Task: estimate the ML-r2SCAN+rVV10 result for amorphous molybdenum-silicon-carbon (42 at.% Mo, 9 at.% Si and 49 at.% C, 1.772 g/cm3) (remark: a learned potential made the glass).
Answer: Young's modulus 159 GPa

Q: What does ML-r2SCANh give for HfSiAg₄Te₆ in P1̄?
A: The optical permittivity ε_opt is 9.2.